Estimates, from a fitted model

For each compound: ML-estimated lattice constant a [Angstrom]; ML-estimated maximum zone-centre phonon frequency [cm^-1]; ML-estimated room-temperature thermal conductivity [W/(m K)]; ML-estimated formation enthalpy [eV/atom]; ML-estimated Debye temperature [K]
CeAg0.39Au0.61Sb2 (#129) = 4.410, 161, 8.3, -0.78, 210
NbTeS (#194) = 3.445, 379, 6.1, -0.9, 210
Nd2Sn2S7 (#227) = 11.05, 349, 1.18, -1.4, 300
Tb2H3 (I-43d) = 6.134, 1001, 24.8, -0.70, 350
AgRhPtSe4 (Fd-3m) = 10.70, 251, 1.50, -0.36, 180
DyNb6Sn5 (#166) = 5.816, 276, 6.8, -0.36, 330
TiNi1.52AlN4 (I4/mmm) = 4.128, 802, 12.0, -0.8, 590
Ge8MnO21Si6 (#167) = 10.32, 1009, 3.62, -2.2, 410
Cs2P7 (#164) = 9.08, 594, 1.75, -0.37, 160
BaB12H12 (#159) = 9.26, 2567, 3.56, -0.33, 340
PbMnBiF (#129) = 4.192, 233, 5.2, -1.0, 140
Hf4Ta0.99Ti0.01C4.7 (#225) = 5.085, 630, 31.6, -1.0, 550
Ti0.03Zr0.97 (#229) = 3.895, 192, 16.5, -0.03, 230
Na3BiO3 (I-43m) = 9.44, 574, 1.68, -1.5, 290
Ca2AlBrO3 (#129) = 3.847, 758, 3.36, -3.2, 460
Na2RbRhF6 (#225) = 8.36, 595, 1.26, -2.6, 320